Values estimated by a neural network (not simulated directly):

tetragonal Cs4Mg3Ag (P4/mmm)
functional: ML-DFT-r2SCAN
second-order elastic constant C12: 3 GPa

rhombohedral NaNpTe2 (R-3m)
functional: ML-r2SCAN+rVV10 shifted to the HSE06 gap
long-wavelength birefringence: 0.41

triclinic LiSnSe2 (P-1)
functional: ML-r2SCAN+rVV10
magnetic moment per atom: 0.000 μ_B/atom

tetragonal AgGa2 (P4/mmm)
functional: ML-DFT-r2SCAN
interband ε2 at 0.75 eV: 31.9